Task: estimate the ML-r²SCAN+rVV10 result for 1L PtSe₂ contacted by Ag(110).
Answer: rigid work of separation 0.9 J m⁻²

Task: estimate the ML-r²SCAN+rVV10 result for 1L ZrS₂ contacted by ZrSiS.
Answer: rigid work of separation 0.3 J m⁻²

Task: estimate the ML-r²SCAN+rVV10 result for 1L ZrS₂ contacted by TiTe₂.
Answer: rigid work of separation 0.3 J m⁻²

Q: What does ML-r²SCAN+rVV10 give for 1L SnS contacted by W(110)?
A: The rigid work of separation is 3.8 J m⁻².

Q: What does ML-r²SCAN+rVV10 give for 1L SnS contacted by TiN(100)?
A: The rigid work of separation is 0.7 J m⁻².

Q: What does ML-r²SCAN+rVV10 give for monolayer h-BN on TiS2?
A: The rigid work of separation is 0.3 J m⁻².

Task: estimate the ML-r²SCAN+rVV10 result for 1L α-In₂Se₃ (tetrahedral In down) contacted by Td-MoTe₂.
Answer: rigid work of separation 0.2 J m⁻²

Task: estimate the ML-r²SCAN+rVV10 result for 1L phosphorene contacted by VTe₂.
Answer: rigid work of separation 0.3 J m⁻²

Q: What does ML-r²SCAN+rVV10 give for 1L arsenene contacted by ZrSiS?
A: The rigid work of separation is 0.3 J m⁻².

Task: estimate the ML-r²SCAN+rVV10 result for 1L α-In₂Se₃ (octahedral In down) contacted by W(111).
Answer: rigid work of separation 4.3 J m⁻²

Q: What does ML-r²SCAN+rVV10 give for monolayer PdSe2 on Ru(11-20)?
A: The rigid work of separation is 5.3 J m⁻².

Task: estimate the ML-r²SCAN+rVV10 result for 1L ZrS₃ contacted by Ag(111).
Answer: rigid work of separation 0.7 J m⁻²